Machine-learning estimates (not simulated directly):

With ML-r2SCAN with HSE06's shift, we obtain for amorphous Si54B26Al10Zr10 oxide (remark: a learned potential made the glass; this method failed a lab check) a predicted optical gap E_opt from Tauc extrapolation of 6.10 eV.

Calculations on amorphous B81Co16Al3 oxynitride with 71% N with ML-r2SCAN with HSE06's shift (remark: a learned potential made the glass; this method failed a lab check) yield a predicted optical gap E_opt from Tauc extrapolation of 3.81 eV.

With ML-r2SCAN with HSE06's shift, we obtain for amorphous Ti0.35La0.3Hf0.28Nb0.07O1.325N0.374 (remark: a learned potential made the glass; this method failed a lab check) a predicted optical gap E_opt from Tauc extrapolation of 3.54 eV.

Calculations on amorphous (SiO2)0.45(In2O3)0.183(ZnO)0.272(HfO2)0.095 with ML-r2SCAN with HSE06's shift (remark: a learned potential made the glass; this method failed a lab check) yield a predicted optical gap E_opt from Tauc extrapolation of 3.66 eV.